| Formula | Symmetry | System | Method | Heat of solution from its element [eV] |
|---|---|---|---|---|
| face-centered cubic Zn | - | isolated Ba solute atom | ML-r2SCAN | 2.59 |
| Mg | Im-3m | dilute Ga solute | ML-r2SCAN | -0.24 |
| Au | - | isolated S solute atom | ML-r2SCAN | 1.44 |
| Sn | I41/amd | isolated Nb solute atom | ML-r2SCAN | 1.62 |
| Sb | I41/amd | isolated Fe solute atom | ML-r2SCAN | 1.23 |
| Hf | Fm-3m | isolated Pd solute atom | ML-r2SCAN | -0.55 |
| Zr | P63/mmc | dilute Si solute | ML-r2SCAN | -0.98 |
| alpha-Ta | - | isolated Te solute atom | ML-r2SCAN | 0.18 |
| Al | - | isolated Ag solute atom | ML-r2SCAN | 0.21 |
| Ti | Pm-3n | isolated Ag solute atom | ML-r2SCAN | 0.08 |
| Sc | I41/amd | isolated B solute atom | ML-r2SCAN | -0.07 |
| Mn | I-43m | isolated Sc solute atom | ML-r2SCAN | -0.26 |
| Ag | - | isolated Ru solute atom | ML-r2SCAN | 2.03 |
| Co | P63/mmc | dilute Ni solute | ML-r2SCAN+rVV10 | 0.14 |
| Pd | - | isolated Se solute atom | ML-r2SCAN | -0.06 |
| Pt | - | isolated Sb solute atom | ML-r2SCAN | -0.57 |
| Rh | - | isolated Mo solute atom | ML-r2SCAN | -1.04 |
| Bi | R-3m | isolated Ti solute atom | ML-r2SCAN+rVV10 | 1.36 |
| La | P63/mmc | dilute Ta solute | ML-r2SCAN | 1.49 |
| A15 Mo | - | isolated Ga solute atom | ML-r2SCAN | -0.40 |
| Ir | Fm-3m | isolated Se solute atom | ML-r2SCAN | 2.83 |